Machine-learning estimates, not calculations

* 3C-SiC, F(i) diffusion, +1 charge state: ML-predicted DFT-r2SCAN migration barrier 2.4 eV